The following values are all machine-learning estimates of the named functional's results, rather than calculations or measurements. Some random noise has been added.

Modelling B on a host lattice site at the interface of PdSn3 (relaxed from COD 1536193) on Si(100) (remark: an idealized interface) with ML-r²SCAN, one finds that the segregation energy (energy change on moving the dopant from inside the semiconductor to its most stable interface site) is about -0.60 eV.
The entry for Sr on B's site next to interstitial Cu in BN (F-43m) records the ML-HSE06 complex binding energy for neutral defects (isolated defects minus complex) as 4.6 eV.
At the ML-HSE06 level, the interstitial binding energy (relative to the existing neutral cluster and a distant neutral interstitial, positive if bound) for the Li_i defect bound to the vacancy-centred Te4V cluster in α-Ge is about 0.9 eV.
According to ML-HSE06, the overall binding energy for a monovacancy with two Sb and two N substituted in its first shell in diamond cubic Si (Fd-3m) (remark: all defects neutral) equals 8.25 eV.
